According to ML-r2SCAN, orthorhombic Sr(OCN)I (Pnma, #62) has a strongest IR peak position of 2359 cm^-1.